Rough figures, taken from calculations and perturbed at random.

Note that the approximate r2SCAN solute-vacancy binding energy (positive if they attract) for V_Au-mediated Cu_Au diffusion in fcc gold is -0.03 eV.
With approximate r2SCAN, the solute-vacancy binding energy (positive if they attract) for Au migration by the vacancy mechanism in Nb (Im-3m, bcc, on Nb's site, paired with a vacancy of Nb) is about 0.31 eV.
Note on vacancy-mediated vanadium diffusion on the Ir sublattice in fcc iridium: solute-vacancy binding energy (positive if they attract) with approximate r2SCAN is -0.25 eV.
With the approximate r2SCAN functional, the solute-vacancy binding energy (positive if they attract) for V_Ni-mediated Al_Ni diffusion in fcc nickel works out to 0.0 eV.
In this work, the solute-vacancy binding energy (positive if they attract) for V_Nb-mediated Co_Nb diffusion in bcc niobium metal at the approximate r2SCAN level is about 0.26 eV.
Entry for V_Ta-mediated Au_Ta diffusion in bcc tantalum metal: approximate r2SCAN solute-vacancy binding energy (positive if they attract) = about 0.25 eV.
We report the approximate r2SCAN solute-vacancy binding energy (positive if they attract) for Co migration by the vacancy mechanism in Ta (Im-3m, bcc, on Ta's site, paired with a vacancy of Ta) as 0.4 eV.
The approximate r2SCAN value of the solute-vacancy binding energy (positive if they attract) for vacancy-mediated vanadium diffusion on the Cu sublattice in fcc copper is 0.0 eV.
Method: approximate r2SCAN; property: solute-vacancy binding energy (positive if they attract); structure: Cr migration by the vacancy mechanism in Nb (Im-3m, bcc, on Nb's site, paired with a vacancy of Nb); value: 0.2 eV.
At the approximate r2SCAN level, the solute-vacancy binding energy (positive if they attract) for V_Nb-mediated Si_Nb diffusion in bcc niobium metal is 0.57 eV.
Note on V_Ir-mediated Si_Ir diffusion in fcc iridium: solute-vacancy binding energy (positive if they attract) with approximate r2SCAN is about 0.14 eV.
If you need the solute-vacancy binding energy (positive if they attract) for V_Nb-mediated Pt_Nb diffusion in bcc niobium metal, approximate r2SCAN gives 0.3 eV.
Approximate r2SCAN predicts the solute-vacancy binding energy (positive if they attract) for V_Au-mediated Ru_Au diffusion in fcc gold to be about 0.03 eV.
For V_Rh-mediated Ag_Rh diffusion in fcc rhodium metal, the approximate r2SCAN solute-vacancy binding energy (positive if they attract) is 0.25 eV.
